{"formula": "SrHf2O5", "sg": "P21/c", "xc": "ML-r²SCAN", "electronic permittivity": 4.03}
{"formula": "non-crystalline Ca₀.₆₃Zr₀.₃₇O₁.₃₇", "xc": "ML-r²SCAN", "remark": "a learned potential made the glass", "static dielectric constant": 16.8}
{"formula": "La2Y3Pd2", "sg": "C2/m", "xc": "ML-r²SCAN", "predicted band gap [eV]": 0.00}
{"formula": "trigonal Na₄Ti₅O₁₂", "xc": "ML-r²SCAN+rVV10", "formation energy [eV per atom]": -3.02}